Predictions of a model fitted to DFT (not calculations)

[ML-r2SCAN+rVV10] Ni₃P(110) (I4̄) grown on ZnTe(110) (F4̄3m) (remark: this method failed a lab check): work of separation = 0.96 J/m²